Calculated results with some random noise added

With approximate hybrid DFT (HSE06), we obtain for a Na–Hf defect pair (Na(i)–Hf(Si)) in alpha-quartz SiO2 (P3221) an association energy (positive if bound) for neutral pair from neutral constituents of 0.95 eV.

With approximate DFT (r2SCAN), we obtain for Vac(Si)-mediated Sb(Si) diffusion in 4H-SiC (P63mc) (charge state +1, unpaired electrons: 2) an energy barrier for migration within the (0 0 1) plane of 5.93 eV.

With approximate hybrid DFT (HSE06), we obtain for a P–Mn defect pair (P(N)–Mn(Ga)) in wurtzite GaN (P63mc) a charge-state transition level (+/2+) referenced to the VBM of 0.42 eV.

With approximate DFT (r2SCAN), we obtain for He(i) diffusion in diamond-cubic Si (Fd-3m) (charge state 0) a 3D migration barrier of 0.35 eV.

Calculations on Si on Al's site next to a vacancy of Al in wurtzite AlN (P63mc) with approximate hybrid DFT (HSE06) (remark: v_Al can rearrange into a lower defect) yield an association energy (positive if bound) for neutral pair from neutral constituents of 4.63 eV.

Calculations on Ge on C's site next to Ge on C's site in C (Fd-3m) with approximate hybrid DFT (HSE06) yield an association energy (positive if bound) for neutral pair from neutral constituents of -2.63 eV.

Calculations on Sn on Hf's site next to a vacancy of O in monoclinic HfO2 (P21/c) with approximate hybrid DFT (HSE06) yield an association energy (positive if bound) for Sn(Hf)^0 + Vac(O)^2+ → (Sn(Hf)–Vac(O))^2+ of 0.35 eV.

With approximate hybrid DFT (HSE06), we obtain for a N–Fe defect pair (N(O)–Fe(Ga)) in β-Ga2O3 an association energy (positive if bound) for neutral pair from neutral constituents of 0.23 eV.

With approximate hybrid DFT (HSE06), we obtain for a Sc–B defect pair (Sc(Mg)–B(Mg)) in B1 MgO (remark: B_Mg–Sc_Mg(-2) has rearranged away from the named sites; some electrons of B_Mg(-2) may be the host's own) an association energy (positive if bound) for B(Mg)^2- + Sc(Mg)^0 → (B(Mg)–Sc(Mg))^2- of 1.41 eV.

Calculations on an O–O defect pair (O(i)–O(i)) in hexagonal La2O3 with approximate hybrid DFT (HSE06) yield a charge-state transition level (0/2+) referenced to the VBM of 1.27 eV.

Calculations on a P–C defect pair (P(Si)–C(N)) in β-Si3N4 with approximate hybrid DFT (HSE06) yield an association energy (positive if bound) for C(N)^- + P(Si)^- → (C(N)–P(Si))^2- of -0.1 eV.

Calculations on a Si–Al defect pair (Si(Ge)–Al(Ge)) in α-Ge with approximate hybrid DFT (HSE06) yield an association energy (positive if bound) for neutral pair from neutral constituents of 0.1 eV.

With approximate hybrid DFT (HSE06), we obtain for Sb(i) diffusion in zinc-blende BAs (F-43m) (charge state +1) a 3D migration barrier of 3.81 eV.

Calculations on Mo(i) diffusion in rutile TiO2 (P42/mnm) (charge state +6) with approximate DFT (r2SCAN) (remark: r2SCAN's barrier changed by +0.97 eV from the smaller supercell to the larger, so it may not be converged in the cell's size) yield a migration energy along [1 -1 0] of 1.16 eV.

Calculations on a Sn–N defect pair (Sn(In)–N(O)) in cubic In2O3 with approximate hybrid DFT (HSE06) yield an association energy (positive if bound) for N(O)^0 + Sn(In)^+ → (N(O)–Sn(In))^+ of -0.14 eV.

With approximate hybrid DFT (HSE06), we obtain for C on Al's site next to a vacancy of Al in alpha-Al2O3 (R-3c) (remark: the host may rearrange around v_Al(+1); v_Al can rearrange into a lower defect) an association energy (positive if bound) for C(Al)^+ + Vac(Al)^+ → (C(Al)–Vac(Al))^2+ of 1.35 eV.

Calculations on Sn(i) diffusion in bixbyite Sc2O3 (Ia-3) (charge state +4) with approximate hybrid DFT (HSE06) yield a 3D migration barrier of 2.73 eV.

Calculations on a H–W defect pair (H(i)–W(In)) in indium gallium zinc oxide InGaZnO4 (P2/m) (an ordered alloy) with approximate hybrid DFT (HSE06) (remark: W_In–H_i(+4) may not be converged) yield a charge-state transition level (3+/4+) referenced to the VBM of 1.57 eV.

With approximate DFT (r2SCAN), we obtain for Vac(Au)-mediated Pt(Au) diffusion in fcc Au (Fm-3m) a 3D migration barrier of 1.57 eV.

Calculations on Pd(i) diffusion in zinc-blende GaP (F-43m) (charge state 0) with approximate hybrid DFT (HSE06) yield a 3D migration barrier of 0.08 eV.

With approximate DFT (r2SCAN), we obtain for Mn(i) diffusion in zinc-blende BN (F-43m) (charge state +2, unpaired electrons: 1) (remark: If the spin changes on the way, to 3 unpaired electrons, the barrier in r2SCAN could be as low as 2.72 eV; If the spin changes on the way, to 3 unpaired electrons, the barrier in HSE06 could be as low as 2.59 eV) a 3D migration barrier of 2.9 eV.

Calculations on a C–Al defect pair (C(O)–Al(Zr)) in ordered Hf0.5Zr0.5O2 (Pc) (an ordered alloy) with approximate hybrid DFT (HSE06) yield an association energy (positive if bound) for Al(Zr)^- + C(O)^2- → (Al(Zr)–C(O))^3- of -0.44 eV.

With approximate hybrid DFT (HSE06), we obtain for a F–Al defect pair (F(O)–Al(Ti)) in tetragonal SrTiO3 (I4/mcm) (remark: sensitive to the host's soft mode; the perfect host can distort, which the reference lacks) an association energy (positive if bound) for Al(Ti)^0 + F(O)^+ → (Al(Ti)–F(O))^+ of -0.01 eV.

With approximate DFT (r2SCAN), we obtain for Ag migration by the interstitial mechanism in MoS2 (P63/mmc) (bulk 2H, charge +1) an energy barrier for migration within the (0 0 1) plane of 0.5 eV.